Machine-learning estimates, not calculations

According to ML-r2SCAN+rVV10, a film of cubic TiC(100) on cubic CaTe(100) (remark: this method failed a lab check: work of separation) has an interface separation energy of 0.5 J/m^2.

At the ML-r2SCAN+rVV10 level, a film of D022 NbGa3(112) on monoclinic TaSe3(001) shows an interface separation energy of 1.04 J/m^2.

According to ML-r2SCAN+rVV10, a film of fcc Th(110) on rhombohedral Sr2NI(10-14) (remark: this method failed a lab check: work of separation) has an interface separation energy of 1.11 J/m^2.

At the ML-r2SCAN+rVV10 level, a film of hexagonal SrAgP(0001) on wurtz-stannite Cu2CdSiSe4(010) shows an interface separation energy of 0.71 J/m^2.

At the ML-r2SCAN+rVV10 level, Fm-3m ZrN(100) on R-3 BaSnF6(10-10) (remark: this method failed a lab check: work of separation) shows an interface separation energy of 1.46 J/m^2.

At the ML-r2SCAN+rVV10 level, a film of trigonal Se(10-10) on orthorhombic Ba2ZnBi2(010) shows an interface separation energy of 0.67 J/m^2.

At the ML-r2SCAN+rVV10 level, I-43d Y2C3(100) on I41/amd Sn(110) shows an interface separation energy of 1.8 J/m^2.

According to ML-r2SCAN+rVV10, NiAl(110) on BaF2(111) (fluorite structure) (remark: this method failed a lab check: a work of adhesion's change between two substrates) has a work of interfacial separation per unit area of 0.75 J/m^2.

At the ML-r2SCAN+rVV10 level, a film of fcc Al(100) on orthorhombic Sr3As4(110) (remark: this method failed a lab check: work of separation) shows an interface separation energy of 0.99 J/m^2.

According to ML-r2SCAN+rVV10, Cmcm VB(001) on I4/mmm VNi3(112) has an interface separation energy of 5.09 J/m^2.

According to ML-r2SCAN+rVV10, I41/amd YSi2(103) on P63/mmc Zn(0001) has an interface separation energy of 1.23 J/m^2.

At the ML-r2SCAN+rVV10 level, a film of hexagonal WS2(0001) on cubic AlAs(111)B shows an interface separation energy of 0.47 J/m^2.

At the ML-r2SCAN+rVV10 level, a film of trigonal Ge2Sb2Te5(0001) on ferroelectric orthorhombic HfO2(100) shows an interface separation energy of 0.35 J/m^2.

According to ML-r2SCAN+rVV10, a film of fcc Ag(110) on hexagonal NbB2(0001) has an interface separation energy of 3.02 J/m^2.

According to ML-r2SCAN+rVV10, a film of cubic TaN(100) on tetragonal La2O2Te(103) (remark: this method failed a lab check: work of separation) has an interface separation energy of 1.29 J/m^2.

At the ML-r2SCAN+rVV10 level, I-4 ZnIn2Se4(100) on Fd-3m ZnCr2O4(100) shows an interface separation energy of 1.32 J/m^2.